Estimates, from a fitted model

Columns: ML-estimated incompressibility [GPa]; ML-estimated shear modulus G [GPa]; ML-estimated heat of formation [eV/atom]; ML-estimated heat conductivity [W m⁻¹ K⁻¹]; ML-estimated Young's modulus [GPa]
cubic Al0.9Mg0.03Zn0.0658Pt0.0042 [Fm-3m], 75, 35.8, -0.07, 58, 99
Zn2SiTe2.4O1.6, 34.5, 18.0, -1.1, 1.85, 45.8
Na2CaV2NiO8, 82, 40.3, -2.4, 2.38, 102
Ca3CuPtO6, 121, 55, -2.2, 1.93, 144
KSrZn2F7, 58, 25.7, -3.1, 1.49, 67
Lu3SnI, 53, 27.0, -0.9, 2.58, 71
ordered Ca0.25Ba0.75TiO3, 129, 78, -3.4, 2.75, 196
GaI5O14, 37.3, 20.8, -0.53, 1.34, 52